These calculated values have been blurred a little, so none is exact.

Q: What is the approximate HSE06 hybrid DFT binding energy E_b (> 0 is attractive) for neutral defects for a nearest-neighbor Li_{Al}–Ga_{Al} pair in 2H-aluminum nitride? A: about 0.05 eV.
Turning to a nearest-neighbor Ga_{Mg}–F_{O} pair in B1 magnesium oxide, the approximate HSE06 hybrid DFT binding energy E_b (> 0 is attractive) for neutral defects amounts to about 1.85 eV.
The entry for a nearest-neighbor Mg_{Al}–F_{O} pair in rhombohedral lanthanum aluminate records the approximate HSE06 hybrid DFT binding energy E_b (> 0 is attractive) for neutral defects as 5.41 eV.
For a system consisting of a nearest-neighbor H_{i}–V_{O} pair in monoclinic IGZO (P2/m, No. 10, ordered alloy), the approximate HSE06 hybrid DFT binding energy E_b (> 0 is attractive) for neutral defects is about 0.58 eV.
For a nearest-neighbor In_{Ga}–F_{N} pair in wurtzite gallium nitride (P6_3mc, No. 186), approximate HSE06 hybrid DFT gives the binding energy E_b (> 0 is attractive) for neutral defects as 1.02 eV.
